Estimates for ideal, clean interfaces

hexagonal Ta3AlC2(0001)/hexagonal PtSb(10-10) interface by surrogate r2SCAN+rVV10 => work of separation 3.07 J/m²
cubic HoTl(110)/cubic PbS(110) interface by surrogate r2SCAN+rVV10 (remark: this method failed a lab check: work of separation) => work of separation 1.46 J/m²
R32 Ni3S2(10-11) on P63/mmc Pt2B(0001) by surrogate r2SCAN+rVV10 => work of separation 2.18 J/m²
Pa-3 CoS2(100) on Pm-3m K3OI(100) by surrogate r2SCAN+rVV10 (remark: this method failed a lab check: work of separation) => work of separation 0.81 J/m²